Predictions of a model fitted to DFT for real and hypothetical materials.

Task: estimate the ML-HSE06 result for SrLaCoSe3 (010) (space group Cmcm, No. 63) (from the bulk band edges).
Answer: IP 3.65 eV

Task: estimate the ML-r2SCAN and HSE06 result for AgIrF5 (space group C2/c, No. 15).
Answer: static k value 4.97

Q: What does ML-PBEsol give for Hf2ZrFe8Si10 (space group P6/mmm, No. 191)?
A: The electrical resistivity at 300 K is 81 μΩ-cm.

Q: What does ML-PBEsol give for BaMg2Ni2Mn2P4 (space group I4mm, No. 107)?
A: The predicted band gap is 0.00 eV.

Q: What does ML-r2SCAN with HSE06 band edges give for the WSi2/β-Ga2O3 (-201) contact (remark: this method failed a lab check)?
A: The electron barrier height is -0.05 eV.

Q: What does ML-r2SCAN give for Ti5Ge2N8 (space group R-3m, No. 166)?
A: The G-modulus is 79 GPa.

Task: estimate the ML-r2SCAN+rVV10 result for Cd4SeS3 (010) (space group Pmn2_1, No. 31).
Answer: IP 6.15 eV

Q: What does ML-r2SCAN+rVV10 give for P12H12O4 (space group P21)?
A: The m_h is 1.81 m_0.

Q: What does ML-r2SCAN give for Nb as a dilute alloying solute in zirconium (space group P6_3/mmc, No. 194)?
A: The heat of solution with respect to the pure elemental solute is 0.69 eV.

Task: estimate the ML-r2SCAN+rVV10 result for non-crystalline Si63N37 (ρ = 2.342 g/cm³) (remark: a learned potential made the glass).
Answer: energy of formation from the elements -0.51 eV/atom

Task: estimate the ML-r2SCAN result for a single Ag ↔ Zn site swap in AgZnF3 (space group R-3, No. 148) (charge: 0).
Answer: antisite pair formation energy (nearby sites) 1.16 eV

Q: What does ML-r2SCAN give for rubidium perchlorate (space group F-43m, No. 216)?
A: The m_h is 7.1 m_0.

Q: What does ML-r2SCAN with HSE06 band edges give for the WN/GaAs (110) contact (remark: this method failed a lab check)?
A: The electron barrier height is 0.47 eV.

Q: What does ML-r2SCAN give for CsBiO(SO4) (space group P-1, No. 2)?
A: The predicted band gap is 4.35 eV.

Q: What does ML-r2SCAN give for LuCu2Sn (101) (space group Pmmn, No. 59)?
A: The work function φ is 4.02 eV.

Q: What does ML-r2SCAN give for non-crystalline WO3–Nb2O5 (71 mol% WO3, 29 mol% Nb2O5) (remark: a learned potential made the glass)?
A: The low-frequency dielectric constant is 14.7.

Q: What does ML-r2SCAN give for Hf2TaO2N (010) (space group Amm2, No. 38)?
A: The surface energy is 2.22 J/m^2.

Task: estimate the ML-r2SCAN result for the YIr/CdTe (110) contact.
Answer: interfacial energy σ -0.26 J/m^2

Task: estimate the ML-r2SCAN result for Be solute in Ta at 600 K.
Answer: Gibbs free energy of grain boundary segregation -1.79 eV

Task: estimate the ML-r2SCAN result for non-crystalline Al2O3–WO3–Nb2O5–Ta2O5 (23.2 mol% Al2O3, 40 mol% WO3, 18.4 mol% Nb2O5, 18.4 mol% Ta2O5) (remark: a learned potential made the glass).
Answer: low-frequency dielectric constant 11.6

Q: What does ML-r2SCAN+rVV10 give for a neutral Ge vacancy in Ag2Ge2RuS5 (space group P1) (Ge-rich)?
A: The ΔE_f is 1.89 eV.

Q: What does ML-r2SCAN+rVV10 give for non-crystalline Al2O3–SiO2–HfO2 (56.2 mol% Al2O3, 29.7 mol% SiO2, 14.1 mol% HfO2) (remark: a learned potential made the glass)?
A: The energy of formation from the elements is -3.21 eV/atom.

Task: estimate the ML-r2SCAN result for Nb2Pd6Pt (space group C2/m, No. 12).
Answer: bulk elastic modulus 216 GPa

Task: estimate the ML-r2SCAN+rVV10 result for non-crystalline Si0.92B0.08O0.295N1.11 (remark: a learned potential made the glass).
Answer: mass density (ρ) 2.89 g/cm³